Y2PdSiAl4 in Amm2
functional: ML-r2SCAN
least unscreened plasma energy over polarisations: 2.85 eV